Learned estimates of DFT results for possibly hypothetical materials (not calculations).

Calculations on the (100) surface of Mg2ZnGa [Amm2] with ML-r2SCAN meta-GGA yield a workfunction of 3.7 eV.
With ML-r2SCAN meta-GGA, we obtain for a neutral nitrogen monovacancy in Sr18Ti7Sn7SN30 [I4_1/a] (in the nitrogen-rich limit) an energy of formation of 1.4 eV.
With ML-r2SCAN meta-GGA, we obtain for Cr5Te5Pd12 [P31c] a predicted band-gap energy of 0.0 eV.
With ML-r2SCAN+rVV10 with HSE06 band edges, we obtain for an indium atom occupying a zinc lattice site in Hg3ZnS4 [P-43m] (remark: further charges may be stable) a (1+/0) charge transition level above the VBM of 1.0 eV.